# Learned estimates of DFT results for known or invented materials (not calculations)

1. La2AgScS5 (Cmc21): ML-r2SCAN meta-GGA binding energy of the hole polaron 47 meV
2. ZnCdAg4C4O12 (No. 18): ML-r2SCAN meta-GGA binding energy of the hole polaron 236 meV
3. aluminum sulfide AlS (No. 166): ML-r²SCAN+rVV10 and r²SCAN binding energy of the hole polaron 46 meV
4. LaCoTeO6 (No. 149): ML-r²SCAN+U binding energy of the hole polaron 282 meV
5. beryllium tungsten nitride Be3WN4 (No. 26): ML-r2SCAN meta-GGA binding energy of the hole polaron 132 meV
6. Sr2OS (Pmn21): ML-r²SCAN+rVV10 and r²SCAN binding energy of the hole polaron 168 meV
7. strontium calcium sulfide SrCaS6 (No. 5): ML-r²SCAN+rVV10 and r²SCAN binding energy of the hole polaron 51 meV
8. Ti3GeO8 (No. 1): ML-r²SCAN+U binding energy of the hole polaron 291 meV
9. Ho6In5B5O24 (No. 138): ML-r2SCAN meta-GGA binding energy of the hole polaron 359 meV
10. scandium aluminum iron hydride ScAl2Fe9H12 (No. 35): ML-r2SCAN meta-GGA binding energy of the hole polaron 44 meV
11. magnesium cadmium mercury oxide Mg4CdHg3O8 (No. 156): ML-r2SCAN meta-GGA binding energy of the hole polaron 164 meV
12. Po2SeO7 (Pmn21): ML-r²SCAN+rVV10 and r²SCAN binding energy of the hole polaron 222 meV